ML estimates for real and hypothetical materials (not simulated directly)

When the (001) facet of SnGe₂Si (I4̄2d) (from the bulk band edges) is calculated with ML-DFT-r2SCAN, the ionization energy is 4.67 eV.
We ran ML-DFT-r2SCAN on the (213̄1) facet of NaInS₂ (R3̄) and found that its surface energy is 0.41 J/m².
We ran ML-DFT-HSE06 on a substitutional F impurity at the Te site (F_Te) in BaGeTeO₆ (P312) (remark: further charges may be stable) and found that its transition level above valence band (+1/0) is 1.81 eV.
When a-Co₀.₆₄Ti₀.₁₃Y₀.₁₃W₀.₁ is calculated with ML-DFT-r2SCAN (remark: a learned potential made the glass), the density is 8.54 g/cm³.
We ran ML-DFT-HSE06 on CuPtO2 (Cmme) and found that its electronic permittivity is 6.81.
We ran ML-DFT-r2SCAN on the Ru₃Sr–HfSiO₄ interface (remark: a learned potential made the glass) and found that its unrelaxed work of separation is 1.79 J/m².
We ran ML-DFT-r2SCAN on the (010) facet of NaAsS₂ (Cc) (from the bulk band edges) and found that its ionization energy is 5.34 eV.
When the BeO(101̄0)/FeAl₃Si₂(100) interface is calculated with ML-r²SCAN+rVV10 (remark: this method failed a lab check), the work of separation is 1.01 J/m².